Estimated by a model fitted to DFT

ML-predicted DFT-r2SCAN predicts that diffusion of interstitial iron in hexagonal zinc oxide [P63mc, No. 186] (wurtzite, +2 charge state) has a migration barrier of 0.74 eV.